Compound; Symmetry; Theory; Result
orthorhombic Tl2Sb(SO4)F3; P212121; ML-r²SCAN; predicted E_gap with SO coupling 4.35 eV
monoclinic sodium yttrium oxide; P2/m; ML-r²SCAN; vibrational frequency with the highest IR intensity 274 cm⁻¹